compound; symmetry; system; method; remark; result
ScAl7P8; P-4m2; -; ML-r²SCANh; -; static permittivity 9.5
bilayer NbFeSe4; -; -; ML-r²SCAN+rVV10; this method failed a lab check; work of separation 0.356 J/m²
CrFO₄S; P1̄; -; ML-r²SCAN+U; -; bulk modulus 63 GPa
SrMnCl4; I41/amd; -; ML-r²SCAN+U+rVV10; -; hole mass 5.2 m_e
C₁₈H₁₀S₂; P2₁/c; -; ML-HSE06; -; predicted band gap 2.74 eV
Na2BiNi2V3O12; I41/acd; -; ML-r²SCAN+U; -; shear modulus 53 GPa
CaS(100) with a TiAl₃(101) overlayer; -; -; ML-r²SCAN+rVV10 with HSE06 band edges; this method failed a lab check; electron barrier 0.59 eV
PbSe₅Sn₄; I4; T/K = 300; ML-r²SCAN+rVV10; -; isotopically pure lattice thermal conductivity 1.14 W/(m K)